Predictions of a model fitted to DFT for materials that may not exist

With ML-r²SCAN, we obtain for crystalline ZrC/Al₂O₃ (remark: a learned potential made the glass) a unrelaxed work of separation of 1.63 J/m².
With ML-r2SCAN+rVV10, we obtain for melt-quenched amorphous silicon calcium oxide (Si₀.₅₉Ca₀.₄₁O₁.₅₉) (remark: a learned potential made the glass) a formation energy of -3.17 eV/atom.